At the ML-r²SCAN+rVV10 level, Na2Sc2USe6 in No. 12 shows an energy offset of the next same-spin conduction band of 0.06 eV.

At the ML-r²SCAN+U level, SrSc2V2Cr3O14 in No. 14 shows an energy offset of the next same-spin conduction band of 0.01 eV.

At the ML-r²SCAN+U level, CaFeScO4 in No. 26 shows an energy offset of the next same-spin conduction band of 0.00 eV.

At the ML-r²SCAN level, Cu2ZnIrO6 in No. 146 shows an energy offset of the next same-spin conduction band of 0.11 eV.

At the ML-r²SCAN+U level, BaNiF4 in No. 141 shows an energy offset of the next same-spin conduction band of 0.03 eV.

At the ML-r²SCAN+U level, Cs2La3ZnMo2F16 in No. 2 shows an energy offset of the next same-spin conduction band of 0.11 eV.

According to ML-r²SCAN+rVV10, RbKCuCl4 in No. 11 has an energy offset of the next same-spin conduction band of 0.01 eV.

At the ML-r²SCAN+U level, RaNiF4 in No. 36 shows an energy offset of the next same-spin conduction band of 0.01 eV.

According to ML-r²SCAN+rVV10, C14H9MnO7 in P-1 has an energy offset of the next same-spin conduction band of 0.01 eV.

According to ML-r²SCAN+U, Ga2UCl6 in No. 14 has an energy offset of the next same-spin conduction band of 0.00 eV.

According to ML-r²SCAN, Ce3Si2O8Cl in C2/c has an energy offset of the next same-spin conduction band of 0.00 eV.

At the ML-r²SCAN+U level, LaVO3 in No. 2 shows an energy offset of the next same-spin conduction band of 0.04 eV.

According to ML-r²SCAN+U, Nb2V6CoNi4O25 in No. 1 has an energy offset of the next same-spin conduction band of 0.04 eV.

According to ML-r²SCAN+U+rVV10, SrCaMn2Cl8 in No. 2 has an energy offset of the next same-spin conduction band of 0.07 eV.

At the ML-r²SCAN+U level, SrTi2Zn6RuO13 in No. 15 shows an energy offset of the next same-spin conduction band of 0.02 eV.

According to ML-r²SCAN, HfFe5F12 in No. 2 has an energy offset of the next same-spin conduction band of 0.06 eV.